compound; functional; remark; zero-frequency dielectric constant
amorphous Si65Sr28P7 oxide; ML-DFT-r2SCAN; a learned potential made the glass; 6.6